These calculated values have been blurred a little, so none is exact

| Compound | Space group | System | Method | Remark | Result |
|---|---|---|---|---|---|
| zinc-blende GaAs | - | O_As-Si_Ga complex | approximate HSE06 | O_As–Si_Ga(-2) has rearranged away from the named sites | depth of the 0/-2 level below the CBM 0.17 eV |
| α-quartz SiO2 | - | complex of C at an O site and S substituting for O | approximate HSE06 | the host may rearrange around C_O–S_O(+2) | transition level below conduction band (+2/+1) 6.68 eV |
| cubic Y2O3 | Ia-3 | Ge at a site normally held by Y paired with the Al_Y substitutional defect at nearest-neighbour distance | approximate HSE06 | - | transition level below conduction band (+1/-1) 1.93 eV |
| orthorhombic Si2N2O | - | Al substituting for Si next to a single Al atom replacing Si | approximate HSE06 | - | 0/-1 transition level relative to the CBM (downward) 5.7 eV |
| Hf0.5Zr0.5O2 in hafnia's polar orthorhombic form, with Hf and Zr in alternate (001) planes | - | N substituting for O next to N in place of one O atom | approximate HSE06 | N_O–N_O(+4) may not be converged | +4/+3 thermodynamic level below the CBM 4.53 eV |